Rough figures, taken from calculations and perturbed at random

When Mg on Ga's site next to a vacancy of Ga in beta-Ga2O3 (space group C2/m) is calculated with approximate HSE06 (remark: Mg_Ga–v_Ga(-3) may not be converged; Mg_Ga–v_Ga(-4) may not be converged; Mg_Ga–v_Ga can rearrange into a lower defect), the -3/-4 thermodynamic level (from VBM) is 2.45 eV.